Values estimated by a neural network for real and hypothetical materials:

[ML-r2SCAN+rVV10] orthorhombic Ni2Se6SiSn in P2_12_12_1: pressure derivative of the band gap = -41 meV/GPa
[ML-r2SCAN] CrGeO2 in R-3m: Fermi-level spin polarization magnitude = 4.8 %
[ML-r2SCAN] monoclinic B3Ir2 in C2/m: solar absorptivity of the opaque material = 49.3 %
[ML-r2SCAN] orthorhombic Co2Ge3Ni in P2_12_12_1: cohesive energy per atom with spin-orbit coupling (SOC) = 4.32 eV per atom
[ML-r2SCAN+rVV10] K2Sr3I8 in C2/m: electron effective mass for density of states calculations = 0.47 m0
[ML-r2SCAN] Ca4NSn in C2/c: ε2^inter(0.75 eV) = 9.7
[ML-r2SCAN] Cs2RbTi3Cd3S9 in Cmc21: r²SCAN bandgap excluding SOC = 0.49 eV
[ML-r2SCAN+rVV10 with HSE06 band edges] RbTbSe2(11-20) on InSe(0001) (P6_3/mmc), coincidence cell 2 (remark: 4f levels left out): conduction band offset ΔEc (positive if lower in the substrate) = 2.06 eV